Neural-network predictions

When amorphous GaBaTa (atomic ratio Ga:Ba:Ta = 66:19:15) is calculated with ML-r2SCAN meta-GGA (remark: a learned potential made the glass; the modulus is about 15% above a fully relaxed glass's), the Young's modulus is 54 GPa. When the Ag(001)/α-cristobalite-type SiO2(001) interface is calculated with ML-r2SCAN+rVV10 with HSE06 band edges, the electron barrier is 3.43 eV. When Pr3Sc2Br15 (space group R3m) is calculated with ML-HSE06 hybrid DFT (remark: 4f levels left out), the estimated band gap is 4.05 eV. When a (31-1)-oriented Sr2CaWO6 surface (space group C2/m) is calculated with ML-r2SCAN meta-GGA, the ionization potential is 5.64 eV. When the Pt3Sn(111)/NbC(001) interface is calculated with ML-r2SCAN+rVV10 (remark: this method failed a lab check), the work of separation is 2.41 J/m². We ran ML-r2SCAN+rVV10 on cubic ZrN(100) deposited on MAX-phase V2GaC(0001), fit 2 (remark: this method failed a lab check) and found that its work of separation is 2.98 J/m². We ran ML-HSE06 hybrid DFT on Nd25FeO40 (space group P23) and found that its electronic permittivity is 4.04. We ran ML-r2SCAN and r2SCAN+rVV10 on N2TeS2 (space group C2/m) and found that its static dielectric constant is 63.6. We ran an ML model of the study of a defect (r2SCAN+rVV10, against HSE06's band edges) on a Na(i) center in Ga4SnSb2Te (space group I-42m) (remark: further charges may be stable) and found that its defect's formation energy in mid-gap, under the growth that favours it is 1.12 eV. We ran ML-RPBE on a (110)-oriented bcc As surface and found that its adsorption energy of O by RPBE is 0.86 eV. When BaCa4S5 (space group C2/m) is calculated with ML-HSE06 hybrid DFT, the estimated band gap is 3.19 eV. We ran ML-r2SCAN with HSE06 band edges on a F(S) center in SrS3 (space group P-42_1m) (remark: further charges may be stable) and found that its transition level above valence band (+1/0) is 0.49 eV. When LaMnS3 (space group P2_1/c) is calculated with ML-HSE06 hybrid DFT, the estimated band gap is 0.68 eV. When amorphous Zr37Y34Hf29 oxide is calculated with ML-r2SCAN+rVV10 (remark: a learned potential made the glass), the Young's modulus is 133 GPa. We ran ML-r2SCAN with hybrid band edges on the a-Sr0.8In0.2O1.1/GaN interface (remark: a learned potential made the glass; this method failed a lab check) and found that its electron barrier is 0.47 eV. We ran ML-r2SCAN meta-GGA on Ti3Mn3O (space group P6/m) and found that its shear modulus is 86 GPa.